Surrogate-model predictions for known or invented materials (not first-principles results).

ML-r2SCAN run on tetragonal AlBaIr2 (#123) finished: highest plasma frequency = 5.75 eV
ML-r2SCAN run on rhombohedral CuLa2W16 (#160) finished: highest plasma frequency = 3.47 eV
ML-r2SCAN run on orthorhombic Co4Ge4Mg3 (#71) finished: highest plasma frequency = 3.41 eV
ML-r2SCAN run on hexagonal Au8Ba3Ge4Pt2Y (#187) finished: highest plasma frequency = 4.24 eV
ML-r2SCAN run on monoclinic AgGaNSr2 (#11) finished: highest plasma frequency = 4.03 eV
ML-r2SCAN run on TbScAlSi2Ni4 (P63/m) finished: highest plasma frequency = 4.22 eV
ML-r2SCAN run on rhombohedral Se8W5 (#166) finished: highest plasma frequency = 0.83 eV
ML-r2SCAN run on tetragonal Rh9Sc2V (#88) finished: highest plasma frequency = 4.52 eV